# A fitted model's guesses for known or invented materials

Y2RuRhGe2 in Pmc21; ML-r2SCAN; resistivity × MFP, worst axis 43.6 ×10⁻¹⁶ Ω m²
Y2NiGe2 in P3112; ML-r2SCAN; resistivity × MFP, worst axis 49.6 ×10⁻¹⁶ Ω m²